BaSr7LaY7O20 (#166), V_{O}^0, O-rich by ML-r2SCAN+U => formation energy 6.82 eV
MgIn2GeN4 (#121), Si_{In} by ML-HSE06 (remark: further charges may be stable) => ε(0/+) − Ev 1.96 eV
CdHfTeO6 (#149), Li_{Cd} by ML-r2SCAN with HSE06 band edges (remark: further charges may be stable) => ε(-/0) − Ev 0.99 eV
a-Ta0.4Si0.32Y0.28OxNy (N/(N+O) = 0.2) by ML-r2SCAN (remark: a learned potential made the glass) => ΔE_form -2.76 eV per atom
PbGaSe(BSe3) (#62) by ML-HSE06 with spin-orbit coupling where it matters, over all directions => average electron effective mass 0.62 m0
a-Ga15Ge18Sb14Se53 by an ML model of a learned potential => density 4.91 g/cm³
LiAl2NbO6 (R3) by ML-r2SCAN => static relative permittivity 18.2
(0 0 1)-oriented CuRu3O8 surface (#14) by an ML model of the study of adsorption in HSE06 (starting from r2SCAN's structures) => HSE06 adsorption energy of CO -1.01 eV
La5Cr2Si3Sb5O30 (C2/m) by ML-r2SCAN => isotopically pure average lattice thermal conductivity at 300 K (r2SCAN, BTE) 4.3 W/(m·K)
BeCr6Cl8 (P2/m) by ML-r2SCAN+rVV10 => heat of formation -1.07 eV per atom
ZrO2 (001) (baddeleyite structure)/K (110) interface by ML-r2SCAN+rVV10 with HSE06 band edges => Ec − EF at the interface 0.45 eV
AcHf2N3 (#71) by ML-r2SCAN => estimated band gap 0.00 eV
HfO2S6 (#43), V_{O} by ML-r2SCAN+rVV10 with HSE06 band edges (remark: further charges may be stable) => ε(0/+) − Ev 0.49 eV
Y2SeTe2 (#71) by ML-r2SCAN and r2SCAN+rVV10 => static relative permittivity 15.7
(0 0 1)-oriented ZrTa3N6 surface (#1) by an ML model of the study of adsorption in HSE06+D4 (starting from r2SCAN+rVV10's structures) => oxygen adsorption energy E_ads at the HSE06-D4 level -0.31 eV
AlAs1−xSbx (x = 0.4375)/GaSb heterojunction, (001) orientation, at the in-plane lattice constant of InAs0.5P0.5 by ML-HSE06 + SOC (remark: this method failed a lab check) => conduction band offset of the second layer with respect to the first layer 0.06 eV